Within ML-r2SCAN meta-GGA, ScCr₂GeS₆ [R3] is found to have a zero point energy of 42.4 meV/atom.
Within ML-r2SCAN meta-GGA, LaScCu₄Te₃Se₂ [P1] is found to have a zero point energy of 23.3 meV/atom.
LuSF [R3̄m] was studied in ML-r2SCAN meta-GGA, where its zero point energy equals 40.4 meV/atom.
ordered Hg₀.₅Zn₀.₅S [Pna2₁] was studied in ML-r2SCAN meta-GGA, where its zero point energy equals 33.3 meV/atom.
Within ML-r2SCAN meta-GGA, Rb₄CrCl₂O₅ [I4/mmm] is found to have a zero point energy of 46.7 meV/atom.
Zn6GaO8 [I4mm] was studied in ML-r2SCAN meta-GGA, where its zero point energy equals 57.5 meV/atom.
TlGaS₂ (thallium gallium disulfide) [P6₃/mmc] was studied in ML-r2SCAN meta-GGA, where its zero point energy equals 30.1 meV/atom.
Within ML-r2SCAN meta-GGA, Np7Rh(BO3)6 [R-3] is found to have a zero point energy of 83 meV/atom.
Within ML-r2SCAN meta-GGA, Mo₃MnO₃ [C2/m] is found to have a zero point energy of 54.3 meV/atom.
Within ML-r2SCAN+rVV10, Dy₂Te₄SeO [Amm2] is found to have a zero point energy of 25.9 meV/atom.
Within ML-r2SCAN+rVV10, Ag2BeGeTe4 [I-4] is found to have a zero point energy of 27.7 meV/atom.
Within ML-r2SCAN+rVV10, SrMgAs [P6₃/mmc] is found to have a zero point energy of 27.6 meV/atom.
Ca3Au2 [R-3] was studied in ML-r2SCAN meta-GGA, where its zero point energy equals 20.3 meV/atom.
Ca2Y3In3O12 [P-1] was studied in ML-r2SCAN meta-GGA, where its zero point energy equals 57.2 meV/atom.
Al₄SiO₈ [P1̄] was studied in ML-r2SCAN meta-GGA, where its zero point energy equals 96 meV/atom.
IrAg₃ [Pnma] was studied in ML-r2SCAN meta-GGA, where its zero point energy equals 21.6 meV/atom.
Within ML-r2SCAN meta-GGA, BaMg2As4 [Fddd] is found to have a zero point energy of 29.4 meV/atom.
Sr5Sn2Te2P2S5 [Cmce] was studied in ML-r2SCAN+rVV10, where its zero point energy equals 29.8 meV/atom.
NdAsS₃ [Pnma] was studied in ML-r2SCAN meta-GGA, where its zero point energy equals 34.4 meV/atom.
Within ML-r2SCAN meta-GGA, Sr2PtO4 [Cmce] is found to have a zero point energy of 54.7 meV/atom.
Within ML-r2SCAN+rVV10, Cu₂CdGeSSe₃ [Cm] is found to have a zero point energy of 29.3 meV/atom.
Cs₄Re₂O₉ [P4/n] was studied in ML-r2SCAN meta-GGA, where its zero point energy equals 56.6 meV/atom.
AgRuTaO6 [P-31c] was studied in ML-r2SCAN meta-GGA, where its zero point energy equals 62.4 meV/atom.
KCdPO₄ [Cmce] was studied in ML-r2SCAN meta-GGA, where its zero point energy equals 74.5 meV/atom.